Values estimated by a neural network (not calculations):

With ML-DFT-r2SCAN, we obtain for amorphous silicon aluminum yttrium oxide (Si0.5Al0.35Y0.15O1.75) (remark: a learned potential made the glass) a formation energy of -3.12 eV/atom. With ML-r²SCAN+D3, we obtain for a-As-Sb (31 at.% Sb, balance As) (remark: a learned potential made the glass) a formation energy of 0.01 eV/atom. With ML-DFT-r2SCAN, we obtain for a-SiLaON (26.8 at.% Si, 8.9 at.% La, 58.4 at.% O and 5.8 at.% N) (remark: a learned potential made the glass) a formation energy of -2.93 eV/atom. Calculations on a-Te-Ge-Se (16 at.% Ge and 14 at.% Se, balance Te) with ML-r²SCAN+D3 (remark: a learned potential made the glass) yield a formation energy of 0.05 eV/atom. With ML-DFT-r2SCAN, we obtain for amorphous silicon lanthanum oxide (Si0.63La0.37O1.815) (remark: a learned potential made the glass) a formation energy of -3.24 eV/atom. Calculations on amorphous Te42Ga21S37 with ML-r²SCAN+D3 (remark: a learned potential made the glass) yield a formation energy of -0.29 eV/atom. Calculations on a-Te-S (26 at.% S, balance Te) with ML-r²SCAN+D3 (remark: a learned potential made the glass) yield a formation energy of 0.10 eV/atom. With ML-DFT-r2SCAN, we obtain for a-AlSiON (25.8 at.% Al, 13.9 at.% Si, 48.3 at.% O and 12.1 at.% N) (remark: a learned potential made the glass) a formation energy of -2.62 eV/atom.